Estimates only: a machine-learned model predicted what each named method would give, and no value below is a calculation or measurement. Some random noise has been added.

Our ML-predicted r²SCAN estimate of the segregation energy for the Ir/Si(111) heterointerface hosting one C atom in place of a host Si atom (remark: an idealized interface) is -0.6 eV.
The ML-predicted r²SCAN prediction for the segregation energy (minimum dopant energy over interface sites minus its energy within the semiconductor) of interstitial Ti at the interface that Si(001) forms with Co (remark: an idealized interface) is about -1.2 eV.
Question: For interstitial Na located at the Si(111)/Al (fcc) boundary (remark: an idealized interface), what is the interface segregation energy (referenced to the dopant inside the semiconductor, negative if the best interface site attracts it) in ML-predicted r²SCAN? Answer: -1.9 eV.
System: the amorphous La₀.₆Sc₀.₄O₁.₅/SiGe(001) heterointerface hosting Li at an interstitial site (remark: an idealized interface; a learned potential made the glass); functional: ML-predicted r²SCAN; segregation energy per atom (most stable interface position minus a position inside the semiconductor): about -1.63 eV.
Q: What is the ML-predicted r²SCAN segregation energy (final minus initial energy as the dopant leaves the semiconductor interior for the best interface site) for a single Bi atom replacing Ge at the interface of Ge(110) with an overlayer of Sc (remark: an idealized interface)? A: -1.02 eV.
